Approximate values from a learned model for real and hypothetical materials (not calculations):

crystal	space group	theory	absorption of a small sphere in water (700 to 1350 nm) [μm²/μm³]
In₆Li₂Ge₃	P-62m	ML-r²SCAN	2.67
Sn₂RhRu₃Fe₂	I-42d	ML-r²SCAN	3.52